Surrogate-model predictions

formula; space group; case; theory; result
m-HfO2; -; substitutional Lu on the Hf site next to substitutional Mg on the Hf site; ML-HSE06; binding energy for E_F pinned at the host's own trapped hole's level 0.64 eV
quartz-type GeO2; -; Al in place of one Ge atom next to Sc replacing a Ge atom; ML-predicted HSE06; neutral complex dissociation energy 0.91 eV
InGaZnO4; P2/m; La on the Zn sublattice and one Si atom in place of a host Zn atom side by side, an ordered alloy; ML-estimated HSE06; binding energy for all-neutral constituents -0.37 eV
theta-Al2O3; -; interstitial C next to interstitial H; ML-HSE06; binding energy of the pair in charge state 0 2.09 eV